TiN(001) coating on NiSi2(111) (fluorite type)
functional: ML-r2SCAN+rVV10
remark: this method failed a lab check
work of interfacial separation per unit area: 1.54 J/m^2

Hf(0001) coating on ReB2(10−10) (rhenium diboride type)
functional: ML-r2SCAN+rVV10
remark: this method failed a lab check
work of interfacial separation per unit area: 5.55 J/m^2

TiN(001) on Ti2N(110) (anti-rutile structure)
functional: ML-r2SCAN+rVV10
remark: this method failed a lab check
work of interfacial separation per unit area: 2.55 J/m^2

Ni(111) coating on TiC(001) (rock salt type)
functional: ML-r2SCAN+rVV10
remark: this method failed a lab check
work of interfacial separation per unit area: 3.44 J/m^2